# Values estimated by a neural network

Task: estimate the ML-HSE06 + spin-orbit coupling result for Al0.125Ga0.875As0.5625P0.4375/Ge on Si0.875Sn0.125(001) (remark: this method failed a lab check).
Answer: valence band step from Ge to Al0.125Ga0.875As0.5625P0.4375 -0.8 eV